Estimates from a network trained on simulations for materials that may not exist (not first-principles results).

With ML-PBEsol + SOC, we obtain for orthorhombic Ti<sub>2</sub>Sb<sub>9</sub>P<sub>8</sub>Pt<sub>3</sub> [#63] a resistivity at 300 K of 81 μΩ cm.
Calculations on the monoclinic Ca<sub>7</sub>Mg<sub>3</sub> (11-1) surface [#12] with ML-r2SCAN yield a work function of 2.9 eV.
With ML-r2SCAN, we obtain for hexagonal Ti<sub>2</sub>PAl<sub>3</sub> [#194] an estimated band gap of 0.0 eV.
With ML-r2SCAN, we obtain for the rhombohedral Tl<sub>2</sub>VTe<sub>3</sub>O<sub>12</sub> (0001) surface [#166] a surface energy of 0.6 J/m².
With ML-r2SCAN, we obtain for the monoclinic Ba<sub>2</sub>Sm<sub>2</sub>Mn<sub>4</sub>O<sub>11</sub> (110) surface [#3] a surface energy of 1.2 J/m².
With ML-r²SCAN+rVV10 with HSE06 band edges, we obtain for the α-B<sub>6</sub>O(01-12)/cubic Bi<sub>4</sub>Si<sub>3</sub>O<sub>12</sub>(110) interface a valence offset (film less substrate) of 1.7 eV.
With ML-HSE06, we obtain for hexagonal Ca<sub>2</sub>Pr<sub>2</sub>CrSn<sub>3</sub>O<sub>16</sub> [#194] (remark: 4f levels left out) an estimated band gap of 2.3 eV.
With ML-HSE06, we obtain for monoclinic BiSbS<sub>4</sub> [#12] an electronic permittivity of 9.